Estimated by a model fitted to DFT

formula & space group & case & theory & remark & result \\
\hline
silicon & - & chlorine interstitial paired with interstitial sodium & estimated HSE06 & - & binding energy of the +1 complex 0.31 eV \\
α-Al2O3 & - & Li on the Al site next to Li in place of one Al atom & ML-predicted HSE06 & shallow levels aren't counted & transition level above valence band (-2/-3) 2.25 eV \\
HfZrO4 & Pc & selenium substituting for oxygen next to an extra, interstitial lithium atom, an ordered alloy & ML-estimated HSE06 & - & E_B (neutral) 0.24 eV \\
monoclinic ZrO2 & - & Ge on Zr's site next to S on O's site & estimated HSE06 & - & stabilization energy of the pair in Ge_Zr(0) + S_O(+2) → Ge_Zr–S_O(+2) 1.52 eV \\